compound	symmetry	theory	Re εr at 633 nm wavelength
Au2Ga	Cmc21	ML-r²SCAN	-18.7
Mg2Ga4Tm	Cmmm	ML-r²SCAN	-6.8
La2YAu	Amm2	ML-r²SCAN	-10.3
Ni3MgGa3	P-6	ML-r²SCAN	-3.2